Surrogate-model predictions

Crystal, Method, Remark, Work of separation [J/m²]
NdGa2 (0001) [P6/mmm]/Na2Te (111) [Fm-3m], ML-predicted r2SCAN+rVV10, this method failed a lab check: work of separation, 0.69
Al5C3N (0001) [P6_3/mmc]/SiO2 (101) [P4_12_12], ML-predicted r2SCAN+rVV10, -, 1.6
Fm-3m YH2(110) on I4/mcm CoSn2(101), ML-predicted r2SCAN+rVV10, -, 1.53
YSi2 (001) [I4_1/amd]/MnPd (001) [P4/mmm], ML-predicted r2SCAN+rVV10, -, 4.22
Pb (111) [Fm-3m]/ScB12 (110) [Fm-3m], ML-predicted r2SCAN+rVV10, -, 1.83
Nb (110) [Im-3m]/PtIn2 (111) [Fm-3m], ML-predicted r2SCAN+rVV10, -, 2.53
P-62m NaO(10-10) on Pnma YF3(010), ML-predicted r2SCAN+rVV10, -, 1.65
Al2O3 (0001) [R-3c]/Li2CeP2 (0001) [P-3m1], ML-predicted r2SCAN+rVV10, -, 1.53